Machine-learning estimates, not calculations

| compound | case | method | result |
|---|---|---|---|
| monoclinic HfO2 | Hf vacancy next to a Cu atom at an interstitial site | ML-HSE06 | complex binding energy for total charge +1 2.9 eV |
| 4H-SiC | Cl on Si's site next to P on Si's site | ML-estimated HSE06 | charge-neutral pair binding energy 1.55 eV |